{"formula": "SrScS2", "sg": "R-3m", "case": "(0001) surface", "xc": "ML-r2SCAN+rVV10", "work function φ [eV]": 3.27}
{"formula": "Sr₂FeRhO₆", "sg": "Fm3̄m", "xc": "ML-r2SCAN+U", "unscreened plasma frequency [eV]": 2.43}